Estimated by a model fitted to DFT

We ran ML-predicted r2SCAN+rVV10 on Nb4AlC3(0001) with a LaSe(100) overlayer and found that its work of separation is 1.84 J/m².